Surrogate-model predictions for possibly hypothetical materials (not calculations):

ML-DD-r2SCANH with spin-orbit coupling predicts that Sc6Mn2B2P2S19 (space group P-1) has an estimated band gap of 2.5 eV.
ML-DFT (r2SCAN) predicts that amorphous SiO2/HfO2 with an oxide layer of 50% Be and 50% Tm (remark: a learned potential made the glass; this method failed a lab check; the HfO2 is largely crystalline) has a threshold shift of -0.13 V.
ML-DFT (r2SCAN) gives RbYBr4 (space group C2/c) an electronic permittivity by r2SCAN of 2.9.
ML-r2SCAN+rVV10 gives monolayer GaS on Rh(110) a unrelaxed work of separation of 1.4 J/m².
ML-r2SCAN+U gives Ba₃Lu₂O₆ (space group #12) an estimated band gap of 2.9 eV.
ML-DFT (r2SCAN) predicts that Be₂PdO₃ (112) (space group #131) (from the bulk band edges) has an ionization energy of 5.5 eV.
ML-hybrid DFT (HSE06) predicts that RbCr₂Br₆ (space group #162) has an estimated band gap of 0.0 eV.
ML-hybrid DFT (HSE06) gives MgBe₄CuP₅ (space group #98) an estimated band gap of 1.1 eV.
ML-r2SCAN+rVV10 gives amorphous Ge21In9Ga7Ti63 (remark: a learned potential made the glass) a formation energy of -0.3 eV/atom.
ML-r2SCAN+rVV10 gives monolayer GaTe contacted by NiSi₂(110) a unrelaxed work of separation of 0.3 J/m².
ML-r2SCAN+rVV10 predicts that Na(110) deposited on ThO₂(111) (remark: this method failed a lab check) has a work of separation of 0.4 J/m².
ML-DFT (r2SCAN) gives Ni₃Al₃Si₄ (space group #229) a shear modulus of 66 GPa.
ML-DFT (r2SCAN) gives Be2TiSiN4 (space group I-42m) a shear modulus of 120 GPa.
ML-r2SCAN+rVV10 with HSE06 band edges gives CoSn₂(110)/SrGeO₃(10-1) (remark: this method failed a lab check) an electron barrier of 0.9 eV.
ML-r2SCAN+rVV10 gives amorphous Ga24Ge12Se64 (remark: a learned potential made the glass) a Young's modulus of 26 GPa.
ML-DFT (r2SCAN) predicts that v(Ru) (q = 0) in LaSc₃Os₃Ru₉ (space group #115) (Ru-rich) has a formation energy of 1.0 eV.
ML-DFT (r2SCAN) predicts that NpSe₃ (111) (space group #221) has a surface energy of 0.3 J/m2.
ML-HSE06 + spin-orbit coupling predicts that the interface of InₓAl₁₋ₓAs (x = 0.6875) with InAs, coherently strained to (001)-oriented GaSb (remark: this method failed a lab check) has a hole barrier from the first layer into the second of -0.1 eV.
ML-r2SCAN+rVV10 predicts that Mg₂Sn₂Te₂P (space group #12) has an estimated band gap of 0.0 eV.
an ML model of a dielectric-dependent hybrid + spin-orbit coupling gives the interface of β-(AlₓGa₁₋ₓ)₂O₃ (x = 0.75) with β-(AlₓIn₁₋ₓ)₂O₃ (x = 0.75), coherently strained to (−201)-oriented β-Al₀.₇₅Ga₁.₂₅O₃ (remark: this method failed a lab check) a hole barrier from the first layer into the second of -0.4 eV.
ML-r2SCAN+rVV10 predicts that Y₂ZrGeSe₆ (space group #167) has a formation energy of -1.5 eV/atom.
an ML model of the study of a defect (r2SCAN+rVV10, against HSE06's band edges, with one trapped carrier's self-interaction removed) gives K(Ra) in ordered Ra₂Ge₀.₅Si₀.₅S₄ (space group #26) (remark: further charges may be stable) a defect's formation energy in mid-gap, under the growth that favours it of -0.4 eV.
ML-hybrid DFT (HSE06) gives a-SiTiON (31.1 at.% Si, 5.9 at.% Ti, 40.9 at.% O and 22 at.% N) (remark: a learned potential made the glass) an estimated gap with tail states of 3.0 eV.
ML-DFT (r2SCAN) predicts that K₃Ca₂TaO₆ (space group #12) has an electronic permittivity by r2SCAN of 3.3.